RhSbSe4 (C2/m, No. 12), evaluated at temperature T = 300 K; ML-r2SCAN+rVV10; isotopically pure lattice thermal conductivity 17.0 W/(m K)
SrZrGe2O7 (P21/c, No. 14); ML-r2SCAN+rVV10; predicted band gap 4.55 eV
CsSc3O5 (Pnma); ML-r²SCAN; electronic permittivity by r2SCAN 3.77
Li2Mn(VO4)2 (C2/c), (111) surface; ML-r2SCAN+U+rVV10; ionization potential 7.37 eV
cubic magnesium sulfide (100)/cubic indium phosphide (110) heterojunction; ML-r2SCAN+rVV10 with HSE06 band edges; valence offset (film less substrate) -0.98 eV
Co6GaSn (P4/mmm, No. 123); ML-r²SCAN; plasma frequency 5.73 eV
SnGeSiO6 (P42nm); an ML model of a calculation of effective masses (r2SCAN on HSE06's structure, without spin-orbit coupling); mean hole mass 1.39 mₑ
Cs2GeS3 (P-1, No. 2); ML-r2SCAN+rVV10; electron effective mass 1.79 m_e
R-3m Bi4Te3(10-11) on F-43m GaAs(110); ML-r2SCAN+rVV10 with HSE06 band edges; valence offset (film less substrate) 0.32 eV
SiGe(001) contacted by Zr2Co; ML-r²SCAN; interface energy -0.62 J/m²
junction between β-Al0.75In0.25GaO3 and β-(Al0.25Ga0.75)2O3, coherently strained to (−201)-oriented β-Al1.25In0.5Ga0.25O3; an ML model of a dielectric-dependent hybrid+SOC (remark: this method failed a lab check); electron barrier from the first layer into the second -0.22 eV
Sm6MoO12 (R-3, No. 148); ML-HSE06 (remark: 4f levels left out); predicted band gap 3.58 eV